Machine-learning estimates, not calculations

Q: What does surrogate hybrid DFT (HSE06) give for a Te_O-Sn_Hf pair in monoclinic hafnium(IV) oxide (No. 14)?
A: The pair binding energy (neutral pair from neutral constituents, positive means attraction) is 0.78 eV.